compound	space group	system	functional	remark	result
Bi24Te10Mo6Rh21	Amm2, No. 38	-	ML-r²SCAN+rVV10	-	K_0 86 GPa
CdCl2(0001) (R-3m) deposited on TiO2(101) (P42/mnm)	-	-	ML-r²SCAN+rVV10	this method failed a lab check	interface separation energy 0.30 J/m^2
Eu3Sr intermetallic	Cmcm, No. 63	-	ML-r²SCAN	-	ω_p 1.40 eV
Ga4TiO8 (gallium titanium oxide)	C2/m, No. 12	Co dopant on a Ti site (Co_Ti)	ML-r²SCAN with HSE06 band edges	further charges may be stable	E(-/0) - E_VBM 2.11 eV
As2Te3	P-3m1	temperature: 300	ML-r²SCAN+rVV10	-	isotopically pure average lattice thermal conductivity at 300 K (r2SCAN, BTE) 1.47 W m-1 K-1
Mg3CoFe8O16 (magnesium cobalt iron oxide)	I-42d, No. 122	-	ML-r²SCAN	-	CBM effective mass 2.23 m_e
NbMnCo	Cmcm	-	ML-r²SCAN, quasi-harmonic to first order	-	α_V/3 at 300 K (r2SCAN) 9.2 ×10⁻⁶ K⁻¹
SrMg2As2 (strontium magnesium arsenide)	P-3m1, No. 164	Sr monovacancy (V_Sr), growth conditions most conducive to defect formation	ML-r²SCAN+rVV10 with HSE06 band edges	further charges may be stable	defect formation energy E^f for a mid-gap Fermi level 1.22 eV
Zn0.5625Cd0.4375Se/In0.75Ga0.25As on In0.75Ga0.25P(110)	-	-	ML-HSE06 + spin-orbit coupling	this method failed a lab check	VBO (Zn0.5625Cd0.4375Se − In0.75Ga0.25As) -1.03 eV
CaPt2In5 intermetallic	Immm, No. 71	(1 1 4) surface plane	ML-PBEsol	-	specific surface energy 0.82 J/m^2
TaAg3Te2O2	P-1, No. 2	-	ML-r²SCAN+rVV10	without LO-TO splitting	maximum zone-center phonon frequency (no LO-TO splitting) 706 cm-1
S in Rh at 600 K	-	-	ML-r²SCAN	-	ΔG_seg at grain boundaries -1.57 eV
Cs4K6N10O25	Pnc2	-	ML-r²SCAN	without LO-TO splitting	maximum zone-center phonon frequency (no LO-TO splitting) 1508 cm-1
Mn3Fe2CoGe6 (manganese iron cobalt germanide)	P4/mmm, No. 123	-	ML-r²SCAN	-	K_0 115 GPa
LiSbWO6	P1, No. 1	-	ML-r²SCAN	-	optical permittivity ε_opt 4.39
(0 1 3)-oriented CuSbS3 surface	Pnma, No. 62	-	ML-r²SCAN+rVV10	-	work function φ 5.21 eV